These calculated values have been blurred a little, so none is exact.

What does approximate hybrid DFT (HSE06) give for the pairing energy (neutral pair from neutral constituents, > 0 is attractive) of In on Ge's site next to N on Ge's site in diamond-cubic Ge (Fd-3m)? about 1.94 eV.
For scandium incorporated on the hafnium sublattice complexed with fluorine incorporated on the oxygen sublattice (ScHf–FO) in ordered Hf0.5Zr0.5O2 (No. 7, chemically ordered alloy), the pairing energy (neutral pair from neutral constituents, > 0 is attractive) at the approximate hybrid DFT (HSE06) level of theory is about 4.6 eV.
Approximate hybrid DFT (HSE06) predicts the pairing energy (neutral pair from neutral constituents, > 0 is attractive) for titanium incorporated on the hafnium sublattice complexed with antisite silicon on the hafnium sublattice (TiHf–SiHf) in zircon-type HfSiO4 to be 0.4 eV.
In approximate hybrid DFT (HSE06), the pairing energy (neutral pair from neutral constituents, > 0 is attractive) associated with germanium incorporated on the gallium sublattice complexed with carbon incorporated on the oxygen sublattice (GeGa–CO) in beta-Ga2O3 is 1.65 eV.
Evaluating the pairing energy (neutral pair from neutral constituents, > 0 is attractive) for magnesium incorporated on the silicon sublattice complexed with gallium incorporated on the silicon sublattice (MgSi–GaSi) in 4H-SiC (No. 186) with approximate hybrid DFT (HSE06) gives about 0.6 eV.
Evaluating the pairing energy (neutral pair from neutral constituents, > 0 is attractive) for a hydrogen interstitial complexed with fluorine incorporated on the oxygen sublattice (H_i–F_O) in ZnGaInO4 (No. 10, chemically ordered alloy) with approximate hybrid DFT (HSE06) gives -0.1 eV.
For a system consisting of fluorine incorporated on the oxygen sublattice complexed with carbon incorporated on the oxygen sublattice (FO–CO) in monoclinic HfO2, the approximate hybrid DFT (HSE06) pairing energy (neutral pair from neutral constituents, > 0 is attractive) is about 2.80 eV.
System: F on O's site next to Ge on La's site in hexagonal La2O3 (P-3m1) (remark: a level of F_O(0) may be missing); functional: approximate hybrid DFT (HSE06); pairing energy (neutral pair from neutral constituents, > 0 is attractive): about 2.97 eV.
Note on tin incorporated on the gallium sublattice complexed with tin incorporated on the gallium sublattice (SnGa–SnGa) in ZnGaInO4 (No. 10, chemically ordered alloy): pairing energy (neutral pair from neutral constituents, > 0 is attractive) with approximate hybrid DFT (HSE06) is -0.69 eV.
Note that the approximate hybrid DFT (HSE06) pairing energy (neutral pair from neutral constituents, > 0 is attractive) for chlorine incorporated on the tellurium sublattice complexed with arsenic incorporated on the tellurium sublattice (ClTe–AsTe) in zinc-blende CdTe is 1.48 eV.
This section concerns magnesium incorporated on the aluminum sublattice complexed with carbon incorporated on the nitrogen sublattice (MgAl–CN) in wurtzite AlN, whose pairing energy (neutral pair from neutral constituents, > 0 is attractive) in approximate hybrid DFT (HSE06) is about 0.95 eV.
